Rough figures, taken from calculations and perturbed at random

Task: estimate the approximate HSE06 result for a pair made of an aluminum-for-hafnium substitution and an oxygen monovacancy (Al_Hf–V_O) in o-HfO2 (Pca21).
Answer: (1-/3-) transition level above the valence band 6.13 eV